Formula	Space group	Method	Work function Φ [eV]
Nb₂W₃Mo₂ (10-10) surface	R-3m	ML-DFT (r2SCAN)	3.92